Rough figures, taken from calculations and perturbed at random

diamond cubic Si [Fd-3m], S on Si's site next to Te on Si's site
functional: approximate HSE06
transition level below conduction band (+2/+1): 0.88 eV